Rb2InBr5 in I4mm by ML-r²SCAN+rVV10 -> estimated band gap with spin-orbit coupling 2.9 eV
Hf2TeRuS3 in P-3m1 by ML-DFT (r2SCAN) -> resistivity times mean free path 35 ×10⁻¹⁶ Ω m²